Estimates, from a fitted model

Columns: ML-estimated Vickers hardness [GPa]; ML-estimated atomic volume [Å³]; ML-estimated thermal conductivity [W/(m K)]; ML-estimated enthalpy of formation [eV atom⁻¹]
V$_{5}$CB$_{2}$ 21.8 10.2 42 -0.68
Sc$_{0.66}$V$_{0.34}$N 20.7 10.4 10 -1.80
Al9Ni10Pd (Pm-3m) 2.99 12.2 63 -0.63
Dy2Zn3Ge6 3.90 19.2 12 -0.44
Ti2AlSi 7.5 15.6 26 -0.62
B$_{0.1}$Ru$_{0.9}$ 7.9 12.9 33 -0.04
TiIr$_{4}$ 5.9 14.4 47 -0.54
Sr$_{3}$Te$_{4}$ 1.65 36 1.0 -1.60
Ag$_{2}$Sn(InS$_{3}$)$_{2}$ 1.76 22 0.9 -0.53
Zn$_{2}$Ge$_{0.85}$Si$_{0.15}$O$_{4}$ 5.6 13.2 5.9 -2.01
Pb2In2W2C3 5.3 17.4 13 0.30
La$_{2}$NbO$_{7}$Tm (Cmcm) 7.1 14.2 0.9 -3.63
CaTi$_{0.6}$Ir$_{0.4}$O$_{3}$ 10.3 11.2 2.5 -2.81
Al$_{0.12}$In$_{0.88}$Sb (F-43m) 2.79 33 4.8 -0.16
Sc0.91Yb0.09BO3 8.1 10.4 13 -3.36
YbZrCu2Sn2 4.36 19.9 12 -0.52
ZrNb$_{2}$ 3.01 19.8 16 -0.05
Hf$_{0.92}$Li$_{0.08}$N 27.9 11.5 38 -1.89
Pd$_{0.8}$Ni$_{1.2}$ 1.52 12.6 110 -0.04
Li$_{2}$CeP$_{2}$ 4.07 19.5 4.2 -1.17
Ni$_{0.4}$Cr$_{1.6}$AlC 6.4 11.2 13 -0.20
TaTiNbW (Im-3m) 3.58 17.3 38 -0.07
Sc$_{0.5}$Y$_{0.5}$H$_{1.5}$ 4.31 12.1 28 -0.71
SrAs$_{2}$O$_{6}$ 5.4 12.4 7.3 -2.05